Estimated by a model fitted to DFT

Calculations on Na_Si + V_Si complex in the +1 charge state in 3C-SiC with ML-r2SCAN yield a migration barrier of 5.31 eV.